Properties predicted by machine learning for possibly hypothetical materials (not simulated directly).

Hf5PSn3 (P-43m), point defect Va_Hf^{0}, in the hafnium-rich limit
functional: ML-DFT (r2SCAN)
formation energy E_f: 1.2 eV

lithium gallium selenide (LiGaSe2) (Pna21)
functional: ML-hybrid DFT (HSE06)
electronic dielectric constant: 5.1

Cu2F6Mn (C2/m)
functional: ML-DFT (r2SCAN)
isotope-pure κ_ph at room temperature, averaged over directions (BTE, r2SCAN): 2.7 W/(m K)

indium (In) (I4/mmm), dilute Al solute
functional: ML-DFT (r2SCAN)
impurity solution energy relative to its pure element: 0.6 eV

B6Ca6LuO18Sc (R-3)
functional: ML-hybrid DFT (HSE06)
electronic dielectric constant: 3.0

(0 1 0) Cs2Li2O4Pb surface (P-1)
functional: ML-DFT (r2SCAN)
VBM depth below vacuum: 3.6 eV

amorphous Bi49Sb4Te39S8
functional: ML-r2SCAN+rVV10
remark: a learned potential made the glass
dens.: 6.7 g/cc

Al3Sc4Sr2 (Cmce)
functional: ML-DFT (r2SCAN)
predicted electronic band gap: 0.0 eV